Surrogate-model predictions for materials that may not exist

Au3 Cu1 Y4 [Pmm2, orthorhombic] | ML-r2SCAN | modulus of rigidity: 22.3 GPa
Li1 N1 O1 Ti1 [Pca2_1, orthorhombic] | ML-GW (G0W0 from r²SCAN) | predicted band-gap energy: 3.57 eV
W6Si5 [Ibam], (211) surface | ML-r2SCAN | E_vac − E_F: 4.60 eV
monolayer phosphorene supported on Pd(100) | ML-r²SCAN+rVV10 | unrelaxed interfacial cleavage energy: 3.11 J/m2